Rough figures, taken from calculations and perturbed at random

crystal	symmetry	case	functional	remark	result
monoclinic HfO2	-	substitutional Al on the Hf site paired with one Zr atom in place of a host Hf atom at nearest-neighbour distance	approximate HSE06	the host may rearrange around Al_Hf–Zr_Hf(+1)	ε(+1/0) above the valence band maximum 0.68 eV
bixbyite Y2O3	-	F_O-O_i pair	approximate HSE06	the host may rearrange around F_O–O_i(0)	binding energy, neutral complex from neutral partners 2.85 eV
3C-GaP	-	Si-on-Ga substitution and Si at a site normally held by Ga side by side	approximate HSE06	-	+2/+1 level, VBM-referenced 1.62 eV
hexagonal La2O3	P-3m1	Ge_La-V_La complex	approximate HSE06	the host may rearrange around Ge_La–v_La(0); Ge_La–v_La can rearrange into a lower defect; the host may rearrange around v_La(0)	binding energy with pair and constituents neutral 3.37 eV
cassiterite (SnO2)	-	Ta replacing a Sn atom beside substitutional Sb on the Sn sublattice	approximate HSE06	at or just beyond a band edge in HSE06	+2/0 level, VBM-referenced 3.58 eV
α-Al2O3	-	Cl_O substitution paired with Ga at an Al site	approximate HSE06	-	binding energy for Cl_O(+1) + Ga_Al(0) → Cl_O–Ga_Al(+1) 0.19 eV
zinc-blende GaAs	F-43m	indium at a gallium site next to nitrogen in place of one arsenic atom	approximate HSE06	-	equilibrium binding energy at the conduction band's bottom 0.65 eV
HfZrO4	Pc	N on O's site next to Y on Zr's site, an ordered alloy	approximate HSE06	the host may rearrange around N_O–Y_Zr(+4); N_O–Y_Zr(+4) may not be converged	thermodynamic charge transition level (+4/+3) from the valence band 0.82 eV
4H-SiC	-	Al on Si's site next to Mg on Si's site	approximate HSE06	-	-2/-3 level relative to the VBM 1.41 eV
bcc W	-	Zn_W–V_W complex	approximate r2SCAN	-	diffusion barrier (in all three dimensions) 1.76 eV
beta-Si3N4	P63/m	Si_N substitution next to Ti replacing a Si atom	approximate HSE06	some electrons of Si_N–Ti_Si(-3) may be the host's own	energy of the -2/-3 transition above the valence band top 5.42 eV
zircon-type HfSiO4	-	P on the Si sublattice in the first coordination shell of the F-on-O substitution	approximate HSE06	the host may rearrange around F_O(-1); some electrons of P_Si(-3) may be the host's own	binding energy (positive if they attract) (F_O(-1) + P_Si(-3) → F_O–P_Si(-4)) 1.15 eV
diamond cubic Si	-	1NN complex of Ge substituting for Si with the S-on-Si substitution	approximate HSE06	-	location of ε(+2/+1) above the valence band edge 0.7 eV
diamond-cubic Ge	-	Al on Ge's site next to C on Ge's site	approximate HSE06	-	neutral binding energy 0.83 eV
monoclinic ZrO2	-	S_O-V_O pair with charge +2	approximate HSE06	-	kinetic barrier to long-range diffusion (within the (1 0 0) plane) 1.9 eV
MgO	Fm-3m	migration of interstitial B, rock-salt, charge -1, unpaired electrons: 2	approximate HSE06	-	migration enthalpy (in all three dimensions) 3.24 eV